These calculated values have been blurred a little, so none is exact.

The (+/0) defect level above the top of the valence band for the Si-vacancy pair (Si_{Al}–Va_{N}) in AlN, according to approximate PBE0, is about 4.1 eV.
For As for Si in plane 4 (site 1, with 4 Si as neighbours) at a contact of amorphous Ti0.50Si0.50 on Si, wide sample 5, approximate r²SCAN (VASP, unrelaxed, k points: 3) gives the electron injection barrier shift as about -0.50 eV.
Approximate r2SCAN meta-GGA puts the E(d = 4.4 Å) − E(nearest pair) for q = +2 (lowest found) for the Cl-Hf pair (Cl_{O}–Hf_{Ga}) in monoclinic Ga2O3 at about -0.49 eV.
For the Mg-vacancy pair (Mg_{In}–Va_{O}) in bixbyite In2O3 (Ia-3, No. 206), we find the approximate r2SCAN meta-GGA E(d = 4.03 Å) − E(nearest pair) for q = +1 (lowest found) to be about 0.58 eV.
The approximate r²SCAN+rVV10 functional places the W_sep for SiO2 (001) (P4_12_12) deposited on InGaN2 (010) [wurtzite (10-10)] at 2.84 J m-2.
Modelling the Si-Zr pair (Si_{Al}–Zr_{Al}) in α-Al2O3 with approximate HSE06 hybrid DFT, one finds that the (0/2-) defect level above the top of the valence band is about 8.16 eV.
Evaluating the pairing energy for Fermi level at the host's own trapped hole's level (positive = bound) for the Ba-Li pair (Ba_{Hf}–Li_{i}) in monoclinic HfO2 (remark: the host may rearrange around Ba_Hf–Li_i(+1); the host may rearrange around Ba_Hf(+1); a lower state of Ba_Hf(+1) may be missing) with approximate HSE06 hybrid DFT gives -0.58 eV.
This section concerns Cu as an interstitial at the interface of Si0.5Ge0.5 on Ge(001) (0.78×10¹⁴ per cm²) (remark: another sort of site lies lower; the alloy is an ordered stand-in), whose ΔE_seg (bulk Ge → interface) in approximate r2SCAN meta-GGA is about -0.24 eV.
In this work, the (-/2-) defect level above the top of the valence band for the Al-Ta pair (Al_{Zr}–Ta_{Hf}) in HfZrO4 (Pc, No. 7, alloy in an ordered configuration) at the approximate HSE06 hybrid DFT level is 5.46 eV.
The approximate HSE06 hybrid DFT functional places the pairing energy for (F_{O}-Hf_{Al})× formed from F_{O}• + Hf_{Al}′ (positive = bound) for the F-Hf pair (F_{O}–Hf_{Al}) in θ-Al2O3 at about 1.14 eV.
Based on approximate HSE06 hybrid DFT, the metastable (2-/3-) defect level above the top of the valence band for the Ge-vacancy pair (Ge_{Si}–Va_{Si}) in beta-Si3N4 (P6_3/m, No. 176) (remark: Ge_Si–v_Si can rearrange into a lower defect) is estimated at about 3.4 eV.
Method: approximate r²SCAN (Ansatz, relaxing); property: grain boundary segregation energy per defect; structure: a Σ9(114) grain boundary in Cu with C in hole 1; value: about -0.48 eV.
Within the approximate r2SCAN meta-GGA approximation, the GB segregation free energy for technetium in nickel at 650 K takes the value -0.02 eV.
Based on approximate PBE0, the (+/0) defect level above the top of the valence band for the B-Si pair (B_{Al}–Si_{Al}) in AlN is estimated at about 5.5 eV.
Note on the As-P pair (As_{Si}–P_{Si}) in 4H-SiC: pairing energy for EF at midgap (positive = bound) with approximate HSE06 hybrid DFT is about -0.6 eV.
Checked the approximate HSE06 hybrid DFT pairing energy for neutral defects (positive = bound) for the B-Be pair (B_{C}–Be_{C}) in cubic diamond (C) and got about 2.08 eV.
